The following values are all machine-learning estimates of the named functional's results, rather than calculations or measurements. Some random noise has been added.

Evaluating the dopant segregation energy (best interface site relative to the semiconductor interior, negative if the interface is preferred) for Co at an interstitial site at the interface between Ni and SiGe(110) (remark: an idealized interface) with estimated r²SCAN gives -1.8 eV.
Going by estimated r²SCAN, the segregation energy for a single P atom replacing Ge at the junction of ScAs (rock salt) and Ge(111) (remark: an idealized interface) should be -1.0 eV.
For the Y (hcp)/SiGe(001) interface with Sc at an interstitial site (remark: an idealized interface), the segregation energy per dopant atom at the estimated r²SCAN level of theory is -1.16 eV.
In this work, the segregation energy (final minus initial energy as the dopant leaves the semiconductor interior for the best interface site) for interstitial S at the interface between Sc₃Si₅ and Si(001) (remark: an idealized interface) at the estimated r²SCAN level is about -1.7 eV.
The estimated r²SCAN prediction for the interfacial dopant segregation energy of vanadium at an interstitial site sitting between the Cr₃Ge (A15) film and the Ge(111) surface (remark: an idealized interface) is about -3.25 eV.
In this work, the interfacial segregation energy (energy at the preferred interface site, taking the semiconductor interior as zero) for Sc at an interstitial site at the ReSi/SiGe(001) interface (remark: an idealized interface) at the estimated r²SCAN level is about -2.5 eV.
Question: For H at an interstitial site in the interfacial region of YSi (CrB type)/Ge(110) (remark: an idealized interface), what is the dopant segregation energy (best interface site relative to the semiconductor interior, negative if the interface is preferred) in estimated r²SCAN? Answer: -1.2 eV.
We report the estimated r²SCAN dopant segregation energy (positive if the dopant prefers the semiconductor interior to every interface site) for a single B interstitial at the interface that Si(001) forms with TiAl (remark: an idealized interface) as -4.01 eV.
Applied to an interface between Pd (fcc) and SiGe(001) containing a single Li interstitial (remark: an idealized interface), estimated r²SCAN gives the dopant segregation energy (positive if the dopant prefers the semiconductor interior to every interface site) as about -0.91 eV.
Property: interface segregation energy (referenced to the dopant inside the semiconductor, negative if the best interface site attracts it); system: C at a site normally held by Si at the SiGe(001) face beneath a layer of ZrGe₂ (C49) (remark: an idealized interface); estimated r²SCAN value: 1.2 eV.
